Estimates for ideal, clean interfaces

ML-estimated r2SCAN+rVV10 gives hexagonal tantalum diboride (10-11) grown on trigonal calcium magnesium nitride (0001) (remark: this method failed a lab check: work of separation) a work of separation W_sep of 1.41 J m-2.

ML-estimated r2SCAN+rVV10 predicts that orthorhombic chromium monoboride (021) grown on fcc aluminum (111) has a work of separation W_sep of 4.78 J m-2.